{"formula": "SnGe5Si", "sg": "I-43m", "case": "(110) surface plane", "xc": "ML-DFT-r2SCAN", "predicted electronic band gap of the surface [eV]": 0.0}
{"formula": "Y4N2Se2S", "sg": "C2/m", "case": "(310) surface", "xc": "ML-DFT-r2SCAN", "predicted electronic band gap of the surface [eV]": 1.4}
{"formula": "Bi2Ge2O7", "sg": "P21", "case": "(11-3) surface plane", "xc": "ML-DFT-r2SCAN", "predicted electronic band gap of the surface [eV]": 2.9}
{"formula": "Sc2VO5", "sg": "P41212", "case": "(302) surface plane", "xc": "ML-r2SCAN+U", "predicted electronic band gap of the surface [eV]": 0.8}
{"formula": "RbPb2Cl5", "sg": "I4/mcm", "case": "(105) surface plane", "xc": "ML-r2SCAN+rVV10", "predicted electronic band gap of the surface [eV]": 4.0}
{"formula": "CaCl2·2H2O", "sg": "Pbcn", "case": "(010) surface", "xc": "ML-DFT-r2SCAN", "predicted electronic band gap of the surface [eV]": 5.8}
{"formula": "Gd2AsO2", "sg": "P-1", "case": "(032) surface plane", "xc": "ML-DFT-r2SCAN", "predicted electronic band gap of the surface [eV]": 0.6}
{"formula": "Ba2GeF8", "sg": "C2/m", "case": "(110) surface", "xc": "ML-DFT-r2SCAN", "predicted electronic band gap of the surface [eV]": 6.2}
{"formula": "ScSeO4", "sg": "Pc", "case": "(101) surface plane", "xc": "ML-DFT-r2SCAN", "predicted electronic band gap of the surface [eV]": 3.3}
{"formula": "LaCu2(SO4)4", "sg": "C2/m", "case": "(100) surface plane", "xc": "ML-DFT-r2SCAN", "predicted electronic band gap of the surface [eV]": 0.6}
{"formula": "ordered AlAs0.5P0.5", "sg": "I-42d", "case": "(102) surface plane", "xc": "ML-DFT-r2SCAN", "predicted electronic band gap of the surface [eV]": 1.4}
{"formula": "BeIn2S4", "sg": "P-3m1", "case": "(0001) surface plane", "xc": "ML-r2SCAN+rVV10", "predicted electronic band gap of the surface [eV]": 1.1}